Surrogate-model predictions

Q: What does ML-predicted r2SCAN+rVV10 give for the hexagonal V2AlC(0001)/chalcopyrite AgAlTe2(101) interface (remark: this method failed a lab check: work of separation)?
A: The work of separation is 2.3 J/m2.

Task: estimate the ML-predicted r2SCAN+rVV10 result for the half-Heusler NbFeSb(110)/orthorhombic ScAlN2(010) [wurtzite (10-10)] interface.
Answer: work of separation 2.1 J/m2

Q: What does ML-predicted r2SCAN+rVV10 give for the tetragonal CdGeAs2(110)/rhombohedral MoS2(0001) interface?
A: The work of separation is 0.3 J/m2.

Task: estimate the ML-predicted r2SCAN+rVV10 result for the hexagonal V2AlC(0001)/cubic K2PdCl6(111) interface (remark: this method failed a lab check: work of separation).
Answer: work of separation 2.4 J/m2